Machine-learning estimates, not calculations

| Formula | Theory | Remark | W_sep [J m⁻²] |
|---|---|---|---|
| Pm-3m YZn(110) on I4/mmm Pt2Si(101) | ML-predicted r2SCAN+rVV10 | - | 3.37 |
| Ni (001) bonded to MoO3 (100) (molybdite type) | ML-predicted r2SCAN+rVV10 | this method failed a lab check: a work of adhesion's change between two substrates | 1.65 |
| P4_2/mnm IrO2 (101)/Pm-3m Cu3Au (111) junction | ML-predicted r2SCAN+rVV10 | - | 2.23 |
| P4/mmm NbIr (101)/P-3m1 MgBr2 (0001) junction | ML-predicted r2SCAN+rVV10 | this method failed a lab check: work of separation | 0.4 |
| Pm-3n Nb3Te(111) on Fm-3m PbF2(111) | ML-predicted r2SCAN+rVV10 | this method failed a lab check: work of separation | 2.07 |
| Co (0001) bonded to BiOCl (001) (matlockite type) | ML-predicted r2SCAN+rVV10 | this method failed a lab check: a work of adhesion's change between two substrates | 0.47 |
| Fm-3m TaN (100)/Pm-3m RuAl (100) junction | ML-predicted r2SCAN+rVV10 | - | 5.59 |
| R-3m RbPrSe2(0001) on P63mc InN(10-10) | ML-predicted r2SCAN+rVV10 | - | 0.54 |